Estimates, from a fitted model

# ML-estimated band-gap energy [eV]; ML-estimated volume per atom [Å³]
AgBaSbSe3, 1.57, 28
Zn0.93Cr0.07O, 3.34, 12.0
Bi2Te0.06S2.94, 1.14, 25
Ce2BrON3, 2.28, 17.5
KCu2TeO12, 2.05, 15.3
AlSr4SbO8, 4.39, 13.6
Ho0.94Er0.06Ni0.92Sb, 0.15, 21
CsSmSiSe4 (space group P2_12_12_1, #19), 2.63, 31
RbAg5As2S8, 1.99, 24
PbNa4I6, 3.07, 37
Cd3.94Hg0.06P2I3, 2.15, 29
Na4MnSi2S6, 2.88, 22
SiAg2HgS4, 2.20, 22
InP0.8Sb0.2, 0.91, 27
NaAgIn2SiS6 (space group Cc), 2.73, 23
Cs2Te0.98Se0.02Cl6 (space group Fm-3m, #225), 2.79, 32